Estimated by a model fitted to DFT

## zincblende ZnSe, Mo_i migration, singly positive
surrogate DFT-r2SCAN results
migration barrier: 0.82 eV

## rocksalt TaC, C-vacancy-assisted migration of C-site Pt
ML-predicted DFT-r2SCAN results
migration barrier: 3.96 eV

## SiC (space group P63mc), Mn migration by the interstitial mechanism, 4H, charge +3
estimated DFT-r2SCAN results
migration barrier: 2.82 eV

## wurtzite ZnO, Zn-vacancy-assisted migration of Zn-site Re, doubly negative
surrogate DFT-HSE06 results
migration barrier: 1.6 eV

## ZnS (space group F-43m), N migration by the vacancy mechanism, zinc-blende, on S's site, paired with a vacancy of S, charge +1
surrogate DFT-HSE06 results
migration barrier: 2.01 eV

## α-quartz GeO2, C_i migration, doubly positive
ML-estimated DFT-r2SCAN results
migration barrier: 1.29 eV

## zincblende GaP, W_i migration, doubly positive
ML-DFT-HSE06 results
migration barrier: 1.37 eV

## bixbyite In2O3, In-vacancy-assisted migration of In-site Ni, triply negative
estimated DFT-HSE06 results
migration barrier: 1.86 eV